Estimates, from a fitted model

# ML-estimated bulk modulus [GPa]; ML-estimated shear modulus [GPa]; ML-estimated thermal conductivity [W/(m K)]
Rb4Ge24: 53, 30, 7.3
Mg₆TeS₅: 60, 24, 3.36
InMo: 136, 75, 26.2
Ag₀.₀₃Tl₀.₉₇F: 22.5, 9, 0.73
cubic Ba₃Cr₂(SiTe₄)₃ (Ia-3d): 27.2, 14, 0.76
Zn₂Si: 77, 51, 8.5
monoclinic K₂AsF₇ (P2₁/c): 19.4, 9, 1.43
Ti5Re2Al7: 142, 78, 12.9
tetragonal O₄PbTe (I4₁/a): 76, 28, 1.81
Ta₀.₈₉Re₀.₁₁: 219, 80, 28.9
Au0.6Sm0.4AlO3: 171, 90, 3.59
Mo0.69Nb0.31O2: 218, 90, 5.7
Sr₂NbFeO₆: 165, 77, 3.41
BiPSe4: 28.6, 13, 1.01
KAlGe₂O₆: 83, 50, 3.65
Ni₂B₃: 244, 120, 49.4